Surrogate-model predictions

Compound & Theory & Work of separation [J/m²] \\
\hline
scandium oxysulfide (0001) (P63/mmc) on a Ba2BiSbO6 (0001) (R-3) substrate & ML-estimated r2SCAN+rVV10 & 0.6 \\